Values estimated by a neural network for real and hypothetical materials (not simulated directly).

- Co1 Cu2 O5 Sc1 (P6_3mc, no. 186): ML-r2SCAN+U average electron effective mass 3.0 m_e